ML-r2SCAN+rVV10 with HSE06 band edges predicts that vanadium on the Zn site in ZnTe (P6$_3$mc) (at the chemical potential limit most favorable to the defect) (remark: further charges may be stable) has a defect formation energy at mid-gap of 1.23 eV.
an ML model of the study of a defect (r2SCAN, against HSE06's band edges) gives a H interstitial (H$_{i}$) in Mg$_2$Si (Fm$\bar{3}$m) (remark: further charges may be stable) a formation energy of the defect with the Fermi level at mid-gap, under growth conditions that favour it of 1.40 eV.
ML-r2SCAN with HSE06 band edges gives an Ag interstitial (Ag$_{i}$) in Pb$_3$ZrTi$_2$O$_9$ (Pmm2) (at the chemical potential limit most favorable to the defect) (remark: further charges may be stable) a defect formation energy at mid-gap of 2.85 eV.
ML-r2SCAN with HSE06 band edges predicts that a vacant O site (Va$_{O}$) in Sr$_2$LaV$_3$O$_{11}$ (P$\bar{1}$) (at the chemical potential limit most favorable to the defect) (remark: further charges may be stable) has a defect formation energy at mid-gap of -0.28 eV.
ML-r2SCAN with HSE06 band edges predicts that a Zn-on-K antisite defect in potassium zinc aluminum fluoride (KZnAlF₆) (P-31c) (at the defect's most favorable μ limit) (remark: further charges may be stable) has a defect formation energy at mid-gap of 0.90 eV.
ML-r2SCAN with HSE06 band edges gives O vacancy in AlNbO4 (Pnc2) (in the growth that favours it most) (remark: further charges may be stable) a defect formation energy at mid-gap of -0.12 eV.
ML-r2SCAN+rVV10 with HSE06 band edges gives a H interstitial (H$_{i}$) in K$_2$GeTe$_3$ (P$\bar{1}$) (at the chemical potential limit most favorable to the defect) (remark: further charges may be stable) a defect formation energy at mid-gap of 1.43 eV.
ML-r2SCAN with HSE06 band edges gives a P interstitial (P$_{i}$) in BaGeO$_3$ (Pbca) (at the chemical potential limit most favorable to the defect) (remark: further charges may be stable) a defect formation energy at mid-gap of 3.14 eV.
ML-r2SCAN with HSE06 band edges gives La on Th's site in Th2CuGaO3S (Cm) (in the growth that favours it most) (remark: further charges may be stable) a defect formation energy at mid-gap of -0.19 eV.
an ML model of the study of a defect (r2SCAN, against HSE06's band edges) predicts that interstitial H in Fe2TeO6 (Pca21) (remark: further charges may be stable) has a formation energy of the defect with the Fermi level at mid-gap, under growth conditions that favour it of -0.02 eV.
ML-r2SCAN+rVV10 with HSE06 band edges gives Pr on the Cd site (PrCd) in RbCdCl$_3$ (Pnma) (at the chemical potential limit most favorable to the defect) (remark: further charges may be stable) a defect formation energy at mid-gap of -0.13 eV.
ML-r2SCAN with HSE06 band edges gives interstitial S in In4Te2S (Pnnm) (in the growth that favours it most) (remark: further charges may be stable) a defect formation energy at mid-gap of 1.22 eV.
ML-r2SCAN with HSE06 band edges gives N on the O site (N$_{O}$) in pucherite (BiVO$_4$) (at the chemical potential limit most favorable to the defect) (remark: further charges may be stable) a defect formation energy at mid-gap of 2.77 eV.
an ML model of the study of a defect (r2SCAN, against HSE06's band edges, with one trapped carrier's self-interaction removed) gives a N interstitial (N$_{i}$) in CaTa$_4$O$_{11}$ (P6$_3$22) (remark: further charges may be stable) a formation energy of the defect with the Fermi level at mid-gap, under growth conditions that favour it of 4.23 eV.
ML-r2SCAN with HSE06 band edges gives a vacant Te site (VTe) in Cs$_2$Cu$_2$TiTe$_4$ (C222) (at the chemical potential limit most favorable to the defect) (remark: further charges may be stable) a defect formation energy at mid-gap of 2.55 eV.
ML-r2SCAN+rVV10 with HSE06 band edges gives an O interstitial (O$_{i}$) in C$_{26}$H$_{36}$NiO$_4$P$_2$ (P$\bar{1}$) (at the chemical potential limit most favorable to the defect) (remark: further charges may be stable) a defect formation energy at mid-gap of 1.92 eV.